# Values estimated by a neural network for known or invented materials (not simulated directly)

When the (100) facet of monoclinic niobium(III) oxide [C2/c] is calculated with ML-r²SCAN, the electron work function is 4.05 eV.
We ran ML-r2SCAN with hybrid band edges on amorphous Be2Nb2O7 on Ge (remark: a learned potential made the glass; this method failed a lab check) and found that its CBO (Be2Nb2O7 relative to Ge) is 1.50 eV.
We ran ML-DD-RSH-CAM on substitutional magnesium on the aluminum site (Mg(Al)) in orthorhombic Y3AlO6 [Cmc21] (remark: further charges may be stable) and found that its (−1/0) charge transition level above the VBM is 1.95 eV.
We ran ML-r²SCAN on the dilute limit of Ru doping in α-chromium and found that its enthalpy of dissolution of the solute from its elemental form is 0.41 eV.